Machine-learning estimates for materials that may not exist.

When the Ca3Hf2O7(100) surface [#139] (from the bulk band edges) is calculated with ML-r²SCAN, the ionization energy is 4.9 eV.